ML estimates for real and hypothetical materials (not calculations):

Au3Al on amorphous Al2O3 / ML-r2SCAN meta-GGA (remark: a learned potential made the glass; this method failed a lab check) / gate electrode EWF 4.4 eV
IrSn/diamond(100) metal-semiconductor junction / ML-r2SCAN with HSE06 band edges (remark: this method failed a lab check) / Schottky barrier Φn 4.6 eV
a-Al0.5Si0.26Zr0.24O1.75 / ML-r2SCAN with HSE06's shift (remark: a learned potential made the glass; this method failed a lab check) / predicted Tauc optical gap 5.6 eV
ZnxCd1−xSe (x = 0.1875)/MgSe1−xTex (x = 0.5) heterojunction on AlAs0.1875Sb0.8125(110) / ML-HSE06 + spin-orbit coupling (remark: this method failed a lab check) / valence band offset Ev(Zn0.1875Cd0.8125Se) − Ev(MgSe0.5Te0.5) 0.0 eV
TiRh3/silicon(100) metal-semiconductor junction, with segregated Ir / ML-r2SCAN meta-GGA / interfacial energy per unit area (γ_int) -0.9 J/m^2
RbFrSiSe2S [P1] / ML-HSE06 hybrid DFT / predicted band-gap energy 3.6 eV
Ti2Pd/zinc sulfide (001) metal-semiconductor junction / ML-r2SCAN with HSE06 band edges (remark: this method failed a lab check) / Schottky barrier Φn 1.0 eV
Fm-3m Cu(100) on Pca21 PtGeSe(010) / ML-r2SCAN+rVV10 (remark: this method failed a lab check) / work of separation per unit area 1.8 J/m^2